Estimated by a model fitted to DFT

ML-HSE06 run on α-Al2O3, nearest-neighbour configuration of the Fe-on-Al substitution and Hf substituting for Al (remark: shallow levels aren't counted) finished: E(-2/-3) − E_VBM = 7.88 eV
ML-estimated r2SCAN run on BN in F-43m, Au interstitial [-1], zinc-blende finished: activation energy for migration = 2.11 eV
estimated HSE06 run on wurtzite GaN in P63mc, Hf_Ga-Mn_i pair (remark: shallow levels aren't counted) finished: +2/+1 level relative to the VBM = 1.78 eV
estimated HSE06 run on bixbyite In2O3, Cd(i) [+2] finished: hopping barrier for long-range diffusion = 0.73 eV
ML-predicted HSE06 run on 4H-SiC, one P atom in place of a host Si atom immediately neighbouring substitutional Te on the C site (remark: shallow levels aren't counted) finished: energy of the 0/-1 transition above the valence band top = 3.12 eV
ML-estimated HSE06 run on monoclinic ZrO2, Cu on Zr's site next to Ta on Zr's site finished: energy released by the reaction Cu_Zr(-3) + Ta_Zr(+1) → Cu_Zr–Ta_Zr(-2) = 0.82 eV
ML-HSE06 run on α-quartz SiO2, 1NN complex of a vacant Si site with one Fe atom in an interstitial position (remark: shallow levels aren't counted) finished: 0/-1 thermodynamic level (from VBM) = 4.02 eV
estimated HSE06 run on wurtzite AlN, Fe_i interstitial beside substitutional Mo on the Al sublattice (remark: shallow levels aren't counted) finished: -1/-2 ionization level above the VBM = 5.46 eV
estimated r2SCAN run on Sc2O3, W(i) in the +2 charge state, bixbyite finished: migration energy = 2.31 eV
ML-estimated HSE06 run on diamond, B on C's site next to a vacancy of C finished: binding energy (positive if they attract) (between neutral defects) = 3.88 eV
surrogate HSE06 run on polar orthorhombic HfO2, one Sc atom in place of a host Hf atom paired with substitutional Se on the O site at nearest-neighbour distance finished: neutral binding energy = 1.39 eV
ML-HSE06 run on diamond cubic Si in Fd-3m, complex of a single K interstitial and one Zn atom in place of a host Si atom at nearest-neighbour separation finished: binding energy (positive if they attract) (Zn_Si(-1) + K_i(+1) → Zn_Si–K_i(0)) = 0.79 eV
ML-HSE06 run on rutile GeO2 in P42/mnm, Fe_Ge-Fe_Ge pair (remark: shallow levels aren't counted) finished: E(+1/0) − E_VBM = 0.67 eV
surrogate HSE06 run on β-Ga2O3, S_O-Ta_Ga pair (remark: shallow levels aren't counted) finished: +4/+2 level below the conduction band minimum = 3.08 eV
estimated HSE06 run on germanium, O_Ge-Li_i pair (remark: shallow levels aren't counted) finished: 0/-1 thermodynamic level (from VBM) = 0.45 eV
estimated HSE06 run on InGaZnO4 in P2/m, Re at a site normally held by Zn adjacent to Al occupying one Zn site, an ordered alloy (remark: shallow levels aren't counted) finished: +4/+3 level, VBM-referenced = 1.4 eV
ML-HSE06 run on hafnon, HfSiO4, first-neighbour pair formed by F at an interstitial site and Si occupying one Hf site (remark: shallow levels aren't counted) finished: transition level above valence band (-1/-2) = 5.69 eV
ML-estimated HSE06 run on bulk 2H-MoS2, nearest-neighbour pair of one Ta atom in place of a host Mo atom and Zr on the Mo sublattice finished: fixed-charge binding energy for Ta_Mo(-1) + Zr_Mo(-2) + h⁺ → Ta_Mo–Zr_Mo(-2) = -0.37 eV
estimated HSE06 run on β-Si3N4, Al on Si's site next to Sn on Si's site finished: E_B (neutral) = 0 eV
estimated HSE06 run on zinc-blende GaAs, Na occupying one Ga site with Ag at a site normally held by Ga as its nearest neighbour (remark: shallow levels aren't counted) finished: transition level above valence band (0/-1) = 0.22 eV
ML-estimated HSE06 run on zinc-blende GaP, complex of a Be atom at an interstitial site and interstitial Co finished: binding energy associated with Be_i(0) + Co_i(-1) → Be_i–Co_i(-1) = 0.56 eV
ML-estimated HSE06 run on rhombohedral LaAlO3, As on La's site next to Mo on La's site finished: stabilization energy of the pair in As_La(0) + Mo_La(+1) → As_La–Mo_La(+1) = 0.55 eV
estimated HSE06 run on sinoite (Si2N2O), In_Si-Zn_Si pair finished: binding energy (positive if they attract) (Fermi level at the valence band's top) = 0.51 eV
ML-predicted HSE06 run on B4 ZnO, complex of chlorine substituting for oxygen and a Zn_i interstitial (remark: shallow levels aren't counted) finished: +3/+1 thermodynamic level (from VBM) = 2.31 eV